Machine-learning estimates, not calculations

[ML-predicted HSE06] cubic GaSb, titanium–beryllium complex (TiGa–BeGa): binding energy Eb ((Be_Ga-Ti_Ga)⁰ formed from Be_Ga⁻¹ + Ti_Ga⁺¹, positive means attraction) = 0.21 eV